Estimated by a model fitted to DFT

Within ML-predicted HSE06, the Ti-on-W substitution directly beside the F_Se substitutional defect in 2H-WSe2 (P63/mmc) (remark: shallow levels aren't counted) is found to have a transition level above valence band (0/-1) of 0.26 eV.

The Ga monovacancy with the Cu_Ga substitutional defect as its nearest neighbour in zinc-blende GaP was studied in ML-HSE06 (remark: shallow levels aren't counted), where its -1/-2 thermodynamic level (from VBM) equals 0.92 eV.